Rough figures, taken from calculations and perturbed at random

Crystal, Space group, System, Functional, Remark, Binding energy (positive if they attract) (N_O(-1) + Ta_Hf(-5) + 2 e⁻ → N_O–Ta_Hf(-8)) [eV]
HfO2, Pca21, N on O's site next to Ta on Hf's site, approximate HSE, some electrons of N_O–Ta_Hf(-8) may be the host's own; N_O–Ta_Hf(-8) may not be converged; some electrons of Ta_Hf(-5) may be the host's own; Ta_Hf(-5) may not be converged, -0.58